1. ZrCuGe (Pnma), (001) surface: ML-RPBE adsorption energy of CH3 by RPBE 0.34 eV